Estimated by a model fitted to DFT

crystal & space group & case & theory & remark & result \\
\hline
3C-SiC & - & Co-H pair (Co(Si)–H(C)) & surrogate HSE06 & shallow levels aren't counted & E(-1/-2) - E_VBM 2.06 eV \\
monoclinic HfO2 & - & Mg-Ni pair (Mg(Hf)–Ni(i)) & ML-estimated HSE06 & - & Eb (positive means attraction) for neutral defects 4.88 eV \\
wurtzite AlN & - & Ga-Li pair (Ga(Al)–Li(i)) & ML-estimated HSE06 & - & Eb (positive means attraction) for neutral defects 0.1 eV \\
diamond-cubic Si & Fd-3m, no. 227 & interstitial In (In(i)) diffusion, 3+ charge state & ML-predicted HSE06 & - & migration barrier 1.26 eV \\
alpha-quartz SiO2 & - & Sc-Cu pair (Sc(Si)–Cu(i)) & ML-estimated HSE06 & - & Eb (positive means attraction) for (Sc(Si)–Cu(i))^{+1} from Sc(Si)^{0} + Cu(i)^{+1} 2.65 eV \\
corundum Al2O3 & R-3c, no. 167 & interstitial Mn (Mn(i)) diffusion, 2+ charge state & surrogate r2SCAN & - & migration barrier 3.42 eV \\
wurtzite GaN & P63mc & Ta on Ga's site next to interstitial Cl & surrogate HSE06 & - & Eb (positive means attraction) for (Ta(Ga)–Cl(i))^{+1} from Ta(Ga)^{+1} + Cl(i)^{0} 1.35 eV \\
baddeleyite (ZrO2) & - & P-Se pair (P(O)–Se(O)) & surrogate HSE06 & shallow levels aren't counted & E(+5/+3) - E_VBM 2.17 eV \\